Predictions of a model fitted to DFT for real and hypothetical materials (not calculations).

According to ML-r2SCAN+U, C2Mn(BO3)2 [C2/m] has a K/G of 2.56.
According to ML-r²SCAN, Ba2PtAu3 [Pmm2] has a K/G of 3.23.
According to ML-r²SCAN, tetragonal WMnRh₂ [P4/mmm] has a K/G of 1.92.
At the ML-r²SCAN level, trigonal Ba₁₀(PO₄)₆Se [P-3] shows a K/G of 2.10.
At the ML-r²SCAN level, hexagonal AlGe₄Pd₃ [P-62m] shows a K/G of 4.00.
According to ML-r²SCAN, orthorhombic Ba₆Nb₆Sb₂C₉ [Pmmm] has a K/G of 1.77.
At the ML-r2SCAN+rVV10 level, tetragonal InGa₃AgTe₄S [I-4m2] shows a K/G of 3.23.
According to ML-r²SCAN, orthorhombic SiGa₂Al₆ [Immm] has a K/G of 3.36.
At the ML-r2SCAN+rVV10 level, rhombohedral Y₈GaP₃Te₄ [R-3m] shows a K/G of 1.55.
At the ML-r²SCAN level, tetragonal Cs₈Te [I4/m] shows a K/G of 2.12.
At the ML-r²SCAN level, Pd5Cu4Nb [P4/mmm] shows a K/G of 3.03.
According to ML-r²SCAN, cubic SrBe₁₃ [Fm-3c] has a K/G of 0.900.
At the ML-r²SCAN level, orthorhombic Ta₂Nb₃Cr₃ [Immm] shows a K/G of 3.10.
According to ML-r²SCAN, trigonal LaAlIrO₆ [P-31c] has a K/G of 2.57.
At the ML-r²SCAN level, Tb3HfCu24Ag3Sn [P1] shows a K/G of 3.02.
At the ML-r²SCAN level, trigonal Ti₂MnCo₃ [P321] shows a K/G of 1.80.
At the ML-r²SCAN level, tetragonal Ca₅LaZn₃P₂Ir₅ [P4/mmm] shows a K/G of 1.96.
At the ML-r2SCAN+U level, orthorhombic RhSbO₄ [Cmmm] shows a K/G of 2.29.
According to ML-r²SCAN, Ga6B12PdPt [R-3m] has a K/G of 1.93.
At the ML-r²SCAN level, hexagonal GdLaO₂ [P6₃/mmc] shows a K/G of 1.98.
According to ML-r²SCAN, tetragonal V₅GeP₂ [I4/mcm] has a K/G of 1.55.
At the ML-r²SCAN level, RbScGeO4 [Pnma] shows a K/G of 1.92.
At the ML-r²SCAN level, monoclinic Ba₉Al₇Ga₈Ag₁₂ [C2/m] shows a K/G of 2.21.
At the ML-r²SCAN level, tetragonal ZnMgHf₂ [P4mm] shows a K/G of 1.76.
At the ML-r²SCAN level, CaSi4Ni3AgPb [P63/mmc] shows a K/G of 2.49.
According to ML-r²SCAN, tetragonal Ca₂Zn₄In₃Ga [P-4m2] has a K/G of 2.68.
At the ML-r²SCAN level, tetragonal Ca₂Y₃CuSi₄ [P-4m2] shows a K/G of 1.58.
According to ML-r²SCAN, triclinic Na₂TiSi₃Ge₃O₁₅ [P-1] has a K/G of 1.64.
According to ML-r2SCAN+rVV10, ZrTi3Cd4Ag8Te8Se8 [I4/mmm] has a K/G of 3.31.
At the ML-r²SCAN level, Ba2GaAg2 [C2/m] shows a K/G of 2.79.
According to ML-r²SCAN, tetragonal Zr₂Pd₂In [P4/mbm] has a K/G of 2.59.
At the ML-r²SCAN level, hexagonal Ca₃Mn₃CuAu₂ [P-62m] shows a K/G of 2.21.